| Formula | Space group | Functional | Result |
|---|---|---|---|
| Cs3TlI4(01-18) surface | R-3m | ML-r2SCAN | VBM depth below vacuum 5.36 eV |
| ZrTa10SiAgAs9(10-1) surface | P21 | ML-r2SCAN+rVV10 | surface energy γ 1.71 J/m^2 |
| Mg2HfSnB8 | P6/mmm | ML-r2SCAN | predicted E_gap 0.00 eV |
| TiRe3GeMo3(0001) surface | P-31m | ML-r2SCAN | surface energy γ 2.41 J/m^2 |